formula; space group; case; theory; remark; result
P-3m1 PtSe2(0001) on Pnnm OsAs2(001), fit 2; -; -; ML-r²SCAN+rVV10 with HSE06 band edges; this method failed a lab check; electron barrier 0.72 eV
carobbiite (KF); -; (100) facet; ML-r²SCAN; -; surface energy 0.25 J/m²
amorphous silicon calcium oxynitride (Ca/(Si+Ca) = 0.07, N/(N+O) = 0.28); -; -; ML-r²SCAN+rVV10; a learned potential made the glass; density 2.55 g/cm³
Ta2AgKO7; P-3m1; -; ML-r²SCAN; -; hole mass 2.13 m_e
tantalum diselenide/ML tin monoxide contact; -; -; ML-r²SCAN+rVV10; -; unrelaxed work of separation 0.25 J/m²
PdCu2GaSr; Pm; -; ML-r²SCAN; -; energy of formation -0.34 eV per atom
BL TaCoTe3; -; -; ML-r²SCAN+rVV10; this method failed a lab check; work of separation 0.339 J/m²
TaInLa2O6; Fm-3m; -; ML-HSE06; -; estimated band gap 2.48 eV
CuAgMg14; P4/mmm; (101) facet; ML-r²SCAN; -; adsorption energy of H by r2SCAN -0.28 eV
amorphous Al66B34 oxide; -; -; ML-r²SCAN+rVV10; a learned potential made the glass; density 2.78 g/cm³
Sr3P4; Fdd2; germanium atom occupying a phosphorus lattice site; ML-HSE06; further charges may be stable; transition level above valence band (+1/0) 0.30 eV
BaLaNi2Sb2; Cm; -; ML-r²SCAN+rVV10; -; shear modulus 31.0 GPa
Se22H24N2O6; P-1; -; ML-r²SCAN+rVV10; -; mean electron mass 1.90 electron masses
P; Cmce; dilute Se solute; ML-r²SCAN+rVV10; -; heat of solution from its element 0.46 eV
TiAlGaSrO6; P21/c; -; ML-HSE06; -; estimated band gap 5.24 eV
Rh3MgSr3; Cmcm; -; ML-r²SCAN; -; plasma frequency 2.71 eV
Li2Ge3As3; Pnnm; -; ML-r²SCAN+rVV10; -; hole mass 0.63 m_e
CdHf2O5; Cc; (100) surface, from the bulk band edges; ML-r²SCAN; -; ionization potential 6.63 eV
cubic hafnium nitride (100)/rhombohedral IGZO (11-20) stack; -; -; ML-r²SCAN+rVV10 with HSE06 band edges; this method failed a lab check; electron barrier -0.23 eV
amorphous W0.63Ge0.17Se0.14Si0.06; -; -; ML-r²SCAN+rVV10; a learned potential made the glass; Young's modulus 133 GPa
(Ti,Al)Ox-inserted amorphous SiO2/HfO2 (inserted cations: 75% Ti, 25% Al); -; -; ML-r²SCAN; "a learned potential made the glass; this method failed a lab check; the HfO2 is largely crystalline"; threshold shift 0.006 V
amorphous Ge0.41Te0.31Si0.28; -; -; ML-r²SCAN with HSE06's shift; "a learned potential made the glass; this method failed a lab check"; estimated Tauc gap 0.59 eV
amorphous Se0.64Si0.22Sb0.14; -; -; ML-r²SCAN+rVV10; a learned potential made the glass; density 3.91 g/cm³
Y2O2(SO4); C2/c; (40-1) surface, from the bulk band edges; ML-r²SCAN; -; ionization potential 7.22 eV